ML estimates for known or invented materials:

We ran ML-r²SCAN+rVV10 on Fr2LiGdCl6 (Fm-3m, no. 225) and found that its m_h is 2.21 m_e. We ran ML-DFT (r2SCAN) on a (11-20) slab of Y4Zr2Ta4Co3C11 (R3m, no. 160) and found that its work function Φ is 3.55 eV.